Estimated by a model fitted to DFT

Compound	Functional	Remark	Work of separation [J/m²]
Pd3Te2 (010)/FeB (210) junction	estimated r2SCAN+rVV10	-	2.18
SrHg (111)/Mo3Al2C (100) junction	estimated r2SCAN+rVV10	-	2.23
LaRh2 (111)/ilmenite-type CaSnO3 (0001) junction	estimated r2SCAN+rVV10	this method failed a lab check: work of separation	1.87
Hf3Al3C5 (0001)/ZrTe (11-20) junction	estimated r2SCAN+rVV10	-	1.94
TaSi2 (0001)/SrNb4O6 (001) junction	estimated r2SCAN+rVV10	-	1.79
YSi (111) with a RuAl (110) overlayer	estimated r2SCAN+rVV10	this method has passed no lab check, and failed one on pairs that react	3.08
ZrSiS (001)/Ca3WO6 (001) junction	estimated r2SCAN+rVV10	this method failed a lab check: work of separation	0.83
TaN-terminated tungsten carbide-type TaN (10−11) with an Os (0001) overlayer	estimated r2SCAN+rVV10	this method has passed no lab check, and failed one on pairs that react	4.06
P4/mmm NbRu(101) on Pnma NiSi(001)	estimated r2SCAN+rVV10	-	4.12
ZrTe (10-10)/GaAs (110) junction	estimated r2SCAN+rVV10	this method failed a lab check: work of separation	0.47
Nb6C5 (11-1)/AcH2 (110) junction	estimated r2SCAN+rVV10	-	1.9
Bi4Se3 (0001)/KF (100) junction	estimated r2SCAN+rVV10	this method failed a lab check: work of separation	0.2
Mo3Ga (110)/LaPd3 (100) junction	estimated r2SCAN+rVV10	-	4.1
Nb3Al2C (110)/Ni2Si (001) junction	estimated r2SCAN+rVV10	-	4.16
Au (100)/Cu2GeTe3 (010) junction	estimated r2SCAN+rVV10	-	1.15
Ti2AlC (0001)/CuAl (10-1) junction	estimated r2SCAN+rVV10	-	3.64
SnO (001)/SmSF (001) junction	estimated r2SCAN+rVV10	-	0.61
Hf2Si (211)/TlBiTe2 (10-14) junction	estimated r2SCAN+rVV10	this method failed a lab check: work of separation	1.83
Cu (110)/ZrW2 (100) junction	estimated r2SCAN+rVV10	-	4.2
Ti2InN (0001)/CaGeN2 (110) junction	estimated r2SCAN+rVV10	this method failed a lab check: work of separation	3.11
MgB2 (10-11)/Ti5Si3 (10-11) junction	estimated r2SCAN+rVV10	-	3.12
TaNi2 (110)/Sb2Te3 (0001) junction	estimated r2SCAN+rVV10	this method failed a lab check: work of separation	1.65
Pm-3m NdCd(110) on P6/mmm ZrB2(10-11)	estimated r2SCAN+rVV10	-	2.51
Ag2F (01-11)/Pb (111) junction	estimated r2SCAN+rVV10	-	1.13
Im-3m V(110) on P-3m1 CaZn2As2(0001)	estimated r2SCAN+rVV10	this method failed a lab check: work of separation	2.51
PdAs2 (100)/BaO (100) junction	estimated r2SCAN+rVV10	this method failed a lab check: work of separation	0.64
Co2MnSi (211)/CuTe (001) junction	estimated r2SCAN+rVV10	-	1.46
Pnma TiB(001) on Fm-3m Na2Te(110)	estimated r2SCAN+rVV10	this method failed a lab check: work of separation	1.21
Fm-3m Cu(111) on P63/mmc Zr2InN(10-10)	estimated r2SCAN+rVV10	-	1.95
I4/m Nb21S8(100) on I4/mmm WSi2(101)	estimated r2SCAN+rVV10	-	3.46
NdB3O6 (10-1)/SnF4 (001) junction	estimated r2SCAN+rVV10	-	0.41
Cmcm DyCl3(001) on Pmn21 AgCu2PS4(010)	estimated r2SCAN+rVV10	-	0.24